Estimates for ideal, clean interfaces

At the ML-predicted r²SCAN+rVV10 level, a film of Os(0001) on YB₆(111) shows an interfacial work of separation of 3.7 J m⁻².